Approximate values: calculated results with some random noise added.

When migration of the beryllium interstitial in bulk 2H-MoS2 (doubly positive) is treated with approximate DFT (r2SCAN), the 2D migration barrier in the (0 0 1) plane is about 0.73 eV.
The entry for migration of the magnesium interstitial in AlN (doubly positive) records the approximate hybrid DFT (HSE06) 2D migration barrier in the (0 0 1) plane as 1.62 eV.
If approximate DFT (r2SCAN) is used for migration of the arsenic interstitial in garnet Y3Al5O12 (singly negative) (remark: In r2SCAN a form with the displaced host atom further from the guest, or the host further rearranged, lies up to 0.4 eV below the lowest compact form; The lowest form's or the saddle's largest moves, in the smaller cell and then in HSE06, add up to over 0.8 Å, so HSE06's value is less sure), the resulting barrier to long-range migration in three dimensions is about 1.1 eV.
Within approximate DFT (r2SCAN), the barrier to long-range migration in three dimensions for vacancy-assisted diffusion of substitutional germanium on indium sites in bixbyite In2O3 (doubly negative) comes to about 1.98 eV.
